Estimates for ideal, clean interfaces

P4/nmm Bi2OS2(001) covered by Im-3m Mo(110) / estimated r2SCAN+rVV10 (remark: this method failed a lab check: work of separation) / separation work: 2.56 J/m²
Fm-3m Cu(111) covered by P4/mmm FePd(101) / estimated r2SCAN+rVV10 / separation work: 3.28 J/m²
P63/mmc Be(0001) covered by Pbcn Mo2C(010) / estimated r2SCAN+rVV10 / separation work: 4.21 J/m²
I-42m NiSi3P4(100) covered by Pmc21 AlInN2(010) [wurtzite (10-10)] / estimated r2SCAN+rVV10 / separation work: 1.38 J/m²
I4mm BaSrTi2O6(110) [perovskite (100)] on P-43m Cu3TaSe4(100) / estimated r2SCAN+rVV10 / separation work: 0.97 J/m²
Tl(0001)/B-terminated MgB2(10−14) interface / estimated r2SCAN+rVV10 (remark: this method has passed no lab check, and failed one on pairs that react) / ideal work of separation (W_sep): 1.13 J/m²
Fm-3m Li2S(110) covered by P-3m1 MgI2(01-11) / estimated r2SCAN+rVV10 / separation work: 0.48 J/m²
P43212 ZnP2(001) on Aea2 Si2CN4(100) / estimated r2SCAN+rVV10 / separation work: 0.91 J/m²